A fitted model's guesses for possibly hypothetical materials:

[ML-HSE06+SOC] InP0.6875As0.3125/Ga0.1875In0.8125P grown on In0.875Al0.125As(110) (remark: this method failed a lab check): valence band offset (first layer relative to the second layer) = 0.0 eV
[ML-HSE06+SOC] Ge/Al0.625In0.375As grown on Ge(110) (remark: this method failed a lab check): valence band offset (first layer relative to the second layer) = 0.8 eV
[ML-HSE06+SOC] AlP0.125As0.875/GaAs0.375P0.25Sb0.375 grown on GaAs(001) (remark: this method failed a lab check): valence band offset (first layer relative to the second layer) = -1.1 eV
[ML-HSE06+SOC] Ga0.6875In0.3125As/GaAs0.1875P0.1875Sb0.625 grown on GaAs(110) (remark: this method failed a lab check): valence band offset (first layer relative to the second layer) = -0.6 eV
[ML-HSE06+SOC] AlSb0.5625P0.4375/Ga0.4375In0.5625As grown on InP(110) (remark: this method failed a lab check): valence band offset (first layer relative to the second layer) = -0.1 eV
[ML-HSE06+SOC] AlSb0.75P0.25/Ga0.4375In0.5625P grown on InP(001) (remark: this method failed a lab check): valence band offset (first layer relative to the second layer) = 0.5 eV
[ML-HSE06+SOC] GaAs0.5625Sb0.4375/In0.75Al0.25P on InP(001) (remark: this method failed a lab check): valence band offset (first layer relative to the second layer) = 0.8 eV
[ML-HSE06+SOC] In0.0625Al0.0625Ga0.875Sb/In0.5Al0.5As0.625Sb0.375 grown on InP0.5625Sb0.4375(001) (remark: this method failed a lab check): valence band offset (first layer relative to the second layer) = 0.5 eV
[ML-HSE06+SOC] In0.3125Ga0.6875Sb/GaP on In0.125Al0.875Sb(001) (remark: this method failed a lab check): valence band offset (first layer relative to the second layer) = 0.4 eV
[ML-HSE06+SOC] Ge0.90625Si0.09375/Ge0.875Si0.125 grown on GaAs(110) (remark: this method failed a lab check): valence band offset (first layer relative to the second layer) = 0.0 eV
[ML-HSE06+SOC] GaAs0.5P0.5/ZnSe0.625Te0.375 on In0.5Al0.5As0.625P0.375(110) (remark: this method failed a lab check): valence band offset (first layer relative to the second layer) = 0.4 eV
[ML-HSE06+SOC] MgTe/Cd0.4375Mg0.5625Te on HgTe(001) (remark: this method failed a lab check): valence band offset (first layer relative to the second layer) = -0.3 eV
[ML-HSE06+SOC] MgS0.4375Te0.5625/Al0.4375Ga0.5625As0.0625Sb0.9375 on AlAs(110) (remark: this method failed a lab check): valence band offset (first layer relative to the second layer) = -1.7 eV
[ML-HSE06+SOC] In0.1875Ga0.8125As0.1875Sb0.8125/InAs on In0.8125Al0.1875As(001) (remark: this method failed a lab check): valence band offset (first layer relative to the second layer) = 0.6 eV
[ML-HSE06+SOC] InP/In0.5Al0.5As on GaAs(001) (remark: this method failed a lab check): valence band offset (first layer relative to the second layer) = -0.2 eV
[ML-HSE06+SOC] MgTe/CdTe0.9375S0.0625 grown on CdTe(001) (remark: this method failed a lab check): valence band offset (first layer relative to the second layer) = -0.6 eV
[ML-HSE06+SOC] Ga0.875Al0.125N/Zn0.8125Mg0.1875O grown on GaN(0001) (remark: this method failed a lab check): valence band offset (first layer relative to the second layer) = 0.0 eV
[ML-HSE06+SOC] Al0.4375In0.5625As/Al0.875Ga0.125As0.3125Sb0.6875 grown on In0.3125Ga0.6875As(001) (remark: this method failed a lab check): valence band offset (first layer relative to the second layer) = -0.5 eV
[ML-HSE06+SOC] AlAs0.8125P0.1875/In0.3125Al0.6875As on In0.5Al0.5As(001) (remark: this method failed a lab check): valence band offset (first layer relative to the second layer) = -0.1 eV
[ML-HSE06+SOC] Si0.875Ge0.125/Si0.5Ge0.5 on Si0.25Ge0.75(001) (remark: this method failed a lab check): valence band offset (first layer relative to the second layer) = -0.2 eV
[ML-HSE06+SOC] In0.5625Al0.25Ga0.1875As/Al0.25In0.75As grown on InAs(001) (remark: this method failed a lab check): valence band offset (first layer relative to the second layer) = 0.1 eV
[ML-HSE06+SOC] Si0.78125Ge0.125Sn0.09375/Ge0.71875Si0.28125 grown on Si(110) (remark: this method failed a lab check): valence band offset (first layer relative to the second layer) = -0.2 eV
[ML-HSE06+SOC] GaAs0.125Sb0.875/In0.1875Al0.75Ga0.0625As0.8125Sb0.1875 on InP(001) (remark: this method failed a lab check): valence band offset (first layer relative to the second layer) = 0.9 eV
[ML-HSE06+SOC] Cd0.5Zn0.5Se/InP grown on InP(001) (remark: this method failed a lab check): valence band offset (first layer relative to the second layer) = -0.4 eV